Estimated by a model fitted to DFT

{"compound": "TiO₂(101) (I4₁/amd) covered by orthorhombic AlInN₂(010) [wurtzite (10-10)]", "method": "ML-predicted r2SCAN+rVV10", "interfacial work of separation [J m-2]": 1.94}
{"compound": "trigonal Ni₂In₃(0001) covered by orthorhombic Nb₃B₄(001)", "method": "ML-predicted r2SCAN+rVV10", "interfacial work of separation [J m-2]": 2.93}